Machine-learning estimates, not calculations

Calculations on a complex of vanadium at an interstitial site and Mn at an interstitial site in wurtzite GaN with ML-HSE06 yield a binding energy (positive if they attract) (Fermi level at the conduction band's bottom) of 1.22 eV. Calculations on a defect pair of fluorine replacing oxygen and an interstitial vanadium atom in m-HfO$_2$ with ML-predicted HSE yield a binding energy of the complex (> 0 is attractive) for F$_{O}^{+1}$ + vanadium$_{i}^{-2}$ ⇌ (F$_{O}$-vanadium$_{i}$)$^{-1}$ of 0.9 eV. With surrogate HSE06, we obtain for the N_i defect adjacent to one B atom in place of a host Si atom in 4H-SiC [P63mc] a binding energy for B_Si(0) + N_i(+1) → B_Si–N_i(+1) of 2.83 eV. With surrogate HSE06, we obtain for iodine in place of one tellurium atom next to sulfur in place of one tellurium atom in zinc-blende CdTe a binding energy for I_Te(+1) + S_Te(0) → I_Te–S_Te(+1) of 0.08 eV. Calculations on the As_Si substitutional defect paired with Ca on the Si sublattice at nearest-neighbour distance in zircon-type ZrSiO4 with ML-HSE06 yield a binding energy (positive if they attract) (As_Si(-1) + Ca_Si(-2) → As_Si–Ca_Si(-3)) of -0.34 eV. Calculations on lutetium at a zirconium site paired with a manganese atom occupying a zirconium site in Hf0.5Zr0.5O2 in hafnia's polar orthorhombic form, with Hf and Zr in alternate (001) planes with ML-predicted HSE06 yield a binding energy of the neutral pair of 0.73 eV. Calculations on F on O's site next to interstitial Li in cubic Y2O3 [Ia-3] with surrogate HSE06 yield a binding energy with the Fermi level at mid-gap of -0.29 eV. Calculations on As substituting for In in the first coordination shell of Sn on the In sublattice in zinc-blende InP with ML-HSE06 yield a binding energy for all-neutral constituents of 0.14 eV. With ML-predicted HSE06, we obtain for the first-neighbour pair formed by a single C atom replacing B and interstitial Ni in h-BN a fixed-charge binding energy for C_B(+1) + Ni_i(+1) → C_B–Ni_i(+2) of -1.16 eV. With estimated HSE06, we obtain for As on the O site paired with Ga at an In site in bixbyite In2O3 a binding energy (attraction positive) for As_O(+1) + Ga_In(0) → As_O–Ga_In(+1) of 0.95 eV. Calculations on the 1NN complex of Zr occupying one W site with Hf on the W sublattice in 2H-WSe2 [P63/mmc] with surrogate HSE06 yield an association energy for Hf_W(-1) + Zr_W(-1) → Hf_W–Zr_W(-2) of -0.07 eV. Calculations on As on Ge's site next to Cd on Ge's site in germanium with surrogate HSE06 yield a charge-conserving binding energy for As_Ge(+1) + Cd_Ge(-2) → As_Ge–Cd_Ge(-1) of 0.96 eV. With ML-predicted HSE06, we obtain for the nearest-neighbour configuration of interstitial F and the Mg_La substitutional defect in hexagonal La2O3 a binding energy, neutral complex from neutral partners of 1 eV. With ML-predicted HSE06, we obtain for Ge on Si's site next to interstitial Cu in alpha-quartz SiO2 a binding energy evaluated at the conduction band's bottom of 1.17 eV. Calculations on the Li_Al-V_Al pair in corundum (Al2O3) with surrogate HSE06 yield a Fermi-level-dependent binding energy at mid-gap of -1.96 eV. Calculations on Al on Ga's site next to Al on Ga's site in ZB GaAs with surrogate HSE06 yield a binding energy (positive if they attract) (between neutral defects) of -0.04 eV. With ML-estimated HSE06, we obtain for the Na_Si-Cr_i pair in β-Si3N4 [P63/m] a complex binding energy for total charge +1 of 3.28 eV. With estimated HSE06, we obtain for the C_Zr-In_Zr pair in monoclinic ZrO2 [P21/c] a reaction energy gain for C_Zr(+1) + In_Zr(0) → C_Zr–In_Zr(+1) of 0.88 eV. With estimated HSE06, we obtain for Se substituting for C and substitutional Al on the C site on neighbouring sites in diamond a binding energy of the 0 complex of 1.04 eV. With ML-predicted HSE06, we obtain for a complex of Ti substituting for Mg and Ti on the Mg site in rock-salt MgO a binding energy (positive if they attract) (between neutral defects) of 0.35 eV. Calculations on Cl on S's site next to interstitial F in bulk 2H-WS2 with ML-estimated HSE06 yield a binding energy of the complex formed via Cl_S(+1) + F_i(-1) → Cl_S–F_i(0) of 0.76 eV. Calculations on C substituting for Sn directly beside the Lu_Sn substitutional defect in rutile SnO2 with surrogate HSE06 yield a binding energy (positive if they attract) (C_Sn(+1) + Lu_Sn(+1) → C_Sn–Lu_Sn(+2)) of 1.32 eV. With estimated HSE06, we obtain for a S_O substitution beside F replacing an O atom in anatase TiO2 an energy gain upon F_O(+1) + S_O(+7) → F_O–S_O(+8) of -0.6 eV. With surrogate HSE06, we obtain for Sb on Si's site next to Se on Si's site in silicon a neutral binding energy of 0.78 eV. With surrogate HSE06, we obtain for C substituting for Te beside substitutional Al on the Zn sublattice in zinc-blende ZnTe a E_B (neutral) of 2.65 eV. With ML-predicted HSE06, we obtain for interstitial Cu as a nearest neighbour of a single Si atom replacing Ga in beta-Ga2O3 [C2/m] an energy gain upon Si_Ga(+1) + Cu_i(-1) → Si_Ga–Cu_i(0) of 0.66 eV. With ML-predicted HSE06, we obtain for Sr on the Si sublattice directly beside Al occupying one Si site in Si2N2O [Cmc21] a binding energy for Al_Si(0) + Sr_Si(+1) → Al_Si–Sr_Si(+1) of 1.28 eV. Calculations on the Cd_Zn-Hf_Zn complex in wurtzite ZnO with ML-estimated HSE06 yield a binding energy with pair and constituents neutral of 0.12 eV. Calculations on La on Al's site next to interstitial O in wurtzite AlN [P63mc] with ML-estimated HSE06 yield a binding energy when E_F lies at the conduction band's bottom of 0.73 eV. With ML-predicted HSE06, we obtain for a complex of cadmium at a zinc site and a Zr_Ga substitution in InGaZnO4 [P2/m] (an ordered alloy) a binding energy associated with Cd_Zn(0) + Zr_Ga(+1) → Cd_Zn–Zr_Ga(+1) of 0.11 eV.